Output of a DFT surrogate (not first-principles results):

[ML-r2SCAN] Ra2MgWO6 (space group Pbcn): Poisson coefficient = 0.26
[ML-r2SCAN] Pt7Ge2Bi (space group I4/mmm, no. 139): Poisson coefficient = 0.39